Estimates, from a fitted model

# ML-estimated bandgap [eV]; ML-estimated Debye temperature [K]; ML-estimated polycrystalline bulk modulus [GPa]; ML-estimated total thermal conductivity [W/(m K)]; ML-estimated melting temperature [K]
Ta₂S₅ | 0.81 236 41.2 2.99 1428
YAgS₂ | 2.59 244 61 1.17 1456
Na₃YSe₃ | 2.72 248 32.9 2.01 1296
La₃AlCu₀.₉₇Ag₀.₀₃Se₇ | 2.05 236 56 0.82 1496
NaIn₀.₅Fe₀.₅O₂ | 2.45 500 121 5.6 1551
CeCdRbSe₃ | 2.32 170 26.0 1.05 1378
PrMoClO₄ | 3.24 304 62 2.52 1485
InAs₀.₉₅P₀.₀₅ | 0.43 247 59 12.4 1139
LaMn0.94Co0.06AsO | 0.94 288 73 4.67 1729
DyErSe₃ | 1.61 228 69 1.11 1800
FeAlN₂ | 1.36 630 182 34.6 2000
KInSnS₃.₄Se₀.₆ | 2.44 182 19.8 0.97 989
LiGa₀.₆₆In₀.₃₄Te₂ | 1.82 186 29.8 2.54 934
Ca₀.₁₅Ba₀.₈₅Se | 3.28 211 42.3 2.42 1934
Ca₂FeBrO₃ | 2.17 364 78 4.55 1578
VAg(BrO₄)₂ | 2.20 252 30.3 0.99 557
RbHgSbS3 | 2.20 149 20.2 0.52 786
PbSe₀.₉₂S₀.₀₈ | 0.23 167 52 1.40 1304
Na₂HgGeSe₄ | 2.09 169 27.1 0.58 915
Eu₂TiMnO₆ | 1.76 437 165 3.00 1938
Rb₃AsP₃Se₉ | 1.92 149 14.3 0.75 738
Ba₄Al₄GeSe₁₂ | 2.53 207 32.2 0.70 1343
Zn₃N₁.₆O₀.₄ | 1.58 421 142 5.3 1526
Al₀.₃₆₉B₀.₀₄₁In₀.₀₃Ga₀.₅₆N | 4.04 694 202 12.2 2038